A fitted model's guesses for materials that may not exist.

La2NbCrSiO9 (space group Cmc21); ML-r2SCAN; r2SCAN gap without SOC 2.28 eV
CsSrI3 (cesium strontium iodide) (space group Cmcm, orthorhombic); ML-r2SCAN; r2SCAN gap without SOC 4.38 eV
BaGaF5 (space group C2/c); ML-r2SCAN; r2SCAN gap without SOC 6.92 eV
InGeO3 (space group C2/c, monoclinic); ML-r2SCAN; r2SCAN gap without SOC 1.84 eV
Sr3TeO2 (space group Immm, orthorhombic); ML-r2SCAN; r2SCAN gap without SOC 2.19 eV
Na5NbO5 (space group C2/c); ML-r2SCAN; r2SCAN gap without SOC 3.12 eV
V4ON6 (space group Pc, monoclinic); ML-r2SCAN; r2SCAN gap without SOC 0.73 eV
Sr26CaO27 (space group Fm-3m, cubic); ML-r2SCAN; r2SCAN gap without SOC 3.78 eV
TlAl3As4 (space group P-43m, cubic); ML-r2SCAN; r2SCAN gap without SOC 1.31 eV
Cs6CaGe2I12 (space group I4cm, tetragonal); ML-r2SCAN; r2SCAN gap without SOC 2.59 eV
SrZnSbCl (space group P3, trigonal); ML-r2SCAN; r2SCAN gap without SOC 0.75 eV
C4H6Pb6O3 (space group C2/c, monoclinic); ML-r2SCAN; r2SCAN gap without SOC 1.68 eV